# Learned estimates of DFT results (not simulated directly)

ML-r2SCAN meta-GGA predicts that Zn10Ga10Sn9Pt11 [C2/m] has a shear modulus of 31.2 GPa.
ML-r2SCAN meta-GGA predicts that Cs2WO4 [Pnma] has a shear modulus of 8.5 GPa.
ML-r2SCAN meta-GGA gives Be2Si3C4 [P63] a shear modulus of 198 GPa.
ML-DFT (PBEsol) gives Mg8Ga6Ag3Au3 [Pmm2] a shear modulus of 29.9 GPa.
ML-r2SCAN meta-GGA gives GaNiCu3 [R-3m] a shear modulus of 53 GPa.
ML-r2SCAN meta-GGA predicts that Sr4Hf2Mg12GaSn6 [Cmcm] has a shear modulus of 31.9 GPa.
ML-r2SCAN meta-GGA predicts that FeCo4N2Si [P4/mmm] has a shear modulus of 103 GPa.
ML-r2SCAN+rVV10 predicts that FeAl2Te4 [R-3m] has a shear modulus of 16.3 GPa.
ML-DFT (PBEsol) predicts that ScMg2Ag [Cmcm] has a shear modulus of 23.1 GPa.
ML-r2SCAN+rVV10 gives InBCrO6 [P321] a shear modulus of 54 GPa.
ML-r2SCAN meta-GGA predicts that U2Pd5Al4Pb [P4/mmm] has a shear modulus of 38.5 GPa.
ML-r2SCAN meta-GGA predicts that AuNi2Si2 [Cmcm] has a shear modulus of 52 GPa.
ML-r2SCAN meta-GGA gives U2Au2Cu [Immm] a shear modulus of 28.7 GPa.
ML-r2SCAN meta-GGA gives Sr3V4O12 [Im-3m] a shear modulus of 132 GPa.
ML-r2SCAN meta-GGA predicts that KSrCu2SiF11 [Pca21] has a shear modulus of 22.5 GPa.
ML-r2SCAN+rVV10 gives Li2SrGeTe4 [Pnma] a shear modulus of 13.0 GPa.